## film of RuO2(100) (P42/mnm) on Co(10-11) (P63/mmc)
ML-r²SCAN+rVV10 results
remark: this method failed a lab check
work of separation: 3.11 J/m²

## film of PrMg2(100) (Fd-3m) on NaRhO2(10-14) (R-3m)
ML-r²SCAN+rVV10 results
remark: this method failed a lab check
work of separation: 2.39 J/m²

## film of LaS(100) (Fm-3m) on Si(100) (Fd-3m)
ML-r²SCAN+rVV10 results
remark: this method failed a lab check
work of separation: 1.69 J/m²

## film of NbSe2(0001) (P63/mmc) on YPt3(110) (Pm-3m)
ML-r²SCAN+rVV10 results
remark: this method failed a lab check
work of separation: 1.97 J/m²

## film of Cu3TaTe4(110) (P-43m) on Bi2SiO5(110) (Cmc21)
ML-r²SCAN+rVV10 results
remark: this method failed a lab check
work of separation: 0.76 J/m²

## film of Li(110) (Im-3m) on Sr2Ru3O10(100) (C2/m)
ML-r²SCAN+rVV10 results
remark: this method failed a lab check
work of separation: 4.19 J/m²

## film of Co2B(110) (I4/mcm) on Ge4As2Te7(0001) (R-3m)
ML-r²SCAN+rVV10 results
remark: this method failed a lab check
work of separation: 2.28 J/m²

## film of Na2HgO2(001) (I4/mmm) on Cu(110) (Fm-3m), fit 4
ML-r²SCAN+rVV10 results
remark: this method failed a lab check
work of separation: 1.19 J/m²

## R-3 Zn2SiO4(11-20) on Pa-3 RuSe2(100)
ML-r²SCAN+rVV10 results
remark: this method failed a lab check
work of separation: 1.02 J/m²

## film of KBrO3(11-20) (R3m) on InVO4(010) (Cmcm)
ML-r²SCAN+rVV10 results
remark: this method failed a lab check
work of separation: 0.79 J/m²

## film of NdN(100) (Fm-3m) on SrGa2S4(0001) (P6322)
ML-r²SCAN+rVV10 results
remark: this method failed a lab check
work of separation: 1.11 J/m²

## Pm-3m RuAl(110) on Pnma CaZrO3(001)
ML-r²SCAN+rVV10 results
remark: this method failed a lab check
work of separation: 1.72 J/m²

## film of Ti5Si3(10-10) (P63/mcm) on Y2C3(100) (I-43d)
ML-r²SCAN+rVV10 results
remark: this method failed a lab check
work of separation: 2.91 J/m²

## film of IrO2(110) (P42/mnm) on Ga2O3(100) (C2/m)
ML-r²SCAN+rVV10 results
remark: this method failed a lab check
work of separation: 1.08 J/m²

## film of CrSBr(001) (Pmmn) on CaBr2(110) (Pnnm), fit 2
ML-r²SCAN+rVV10 results
remark: this method failed a lab check
work of separation: 0.12 J/m²

## Pm-3n Nb3Ge(111) on Pnma TlF3(010)
ML-r²SCAN+rVV10 results
remark: this method failed a lab check
work of separation: 4.89 J/m²

## film of KO(110) (Cmce) on Si3N4(10-10) (P63/m)
ML-r²SCAN+rVV10 results
remark: this method failed a lab check
work of separation: 1.97 J/m²

## film of FeNi3(100) (Pm-3m) on Ca2Ta2O7(110) (Fd-3m), fit 3
ML-r²SCAN+rVV10 results
remark: this method failed a lab check
work of separation: 1.11 J/m²

## P42/mnm IrO2(101) on P21/c Ba3P14(011)
ML-r²SCAN+rVV10 results
remark: this method failed a lab check
work of separation: 1.42 J/m²

## film of ZrPtGe(001) (Pnma) on DyCl3(021) (Cmcm)
ML-r²SCAN+rVV10 results
remark: this method failed a lab check
work of separation: 0.66 J/m²

## film of Pd3B(010) (Pnma) on RbLuO2(10-14) (R-3m)
ML-r²SCAN+rVV10 results
remark: this method failed a lab check
work of separation: 1.22 J/m²

## film of NbIr3(100) (Pm-3m) on Cu(111) (Fm-3m), fit 2
ML-r²SCAN+rVV10 results
remark: this method failed a lab check
work of separation: 4.18 J/m²

## film of AlN(0001)B (P63mc) on SiC(111)A (F-43m), fit 2
ML-r²SCAN+rVV10 results
remark: this method failed a lab check
work of separation: 6.75 J/m²

## film of BaBiO3(10-1) (C2/m) on PbSe(110) (Fm-3m)
ML-r²SCAN+rVV10 results
remark: this method failed a lab check
work of separation: 0.97 J/m²